# Values estimated by a neural network for known or invented materials

We ran ML-HSE06 on a learned potential's paths on interstitial Cd (Cdᵢ) diffusion in Ca₄Mg₃Cd₂₁Te₅₀S₂ [I4̄m2] (ion charge: 1, path: the easiest) and found that its migration energy barrier is 0.5 eV.